* CoReLa [Cmcm]: ML-r²SCAN, quasi-harmonic to first order average linear CTE at 300 K (r2SCAN) 8.7 ×10⁻⁶ K⁻¹
* WTi₂O₇ [R3̄c]: ML-r²SCAN rigidity modulus 70 GPa
* (101̄)-oriented HfNa₂S₃ surface [C2/m]: ML-r²SCAN+rVV10 IP 5.64 eV
* nickel containing dissolved lanthanum at 600 kelvin: ML-r²SCAN intergranular segregation free energy -2.20 eV
* Zn3BeO4 [I-42m], Zn migration by the vacancy mechanism, charge: 2, path: the easiest: ML-r²SCAN on a learned potential's paths E_mig 0.91 eV
* Ni₂Mn₃Y [Cmmm]: ML-r²SCAN estimated band gap E_g 0.00 eV
* junction between In₀.₁₂₅Al₀.₃₁₂₅Ga₀.₅₆₂₅N and GaN, coherently strained to (0001)-oriented Al₀.₂₅Ga₀.₇₅N: ML-HSE06 + SOC (remark: this method failed a lab check) conduction band step from In₀.₁₂₅Al₀.₃₁₂₅Ga₀.₅₆₂₅N to GaN 0.03 eV
* In₄ISe₃ [R3m]: ML-HSE06 estimated band gap E_g 0.91 eV
* Tc₂NiCaO₆ [Cmmm]: ML-r²SCAN (remark: without LO-TO splitting) top zone-centre optical mode 737 cm^-1
* (010)-oriented ZrCoTlSe₃ surface [Cm]: ML-r²SCAN+rVV10 IP 4.85 eV
* junction between Al₀.₃₁₂₅In₀.₆₈₇₅As and InP₀.₅As₀.₅, coherently strained to (110)-oriented Ge: ML-HSE06 + SOC (remark: this method failed a lab check) conduction band step from In₀.₆₈₇₅Al₀.₃₁₂₅As to InAs₀.₅P₀.₅ -0.18 eV
* W2PdO3 [Pma2], neutral Pd vacancy, Pd-rich: ML-r²SCAN energy of formation 1.42 eV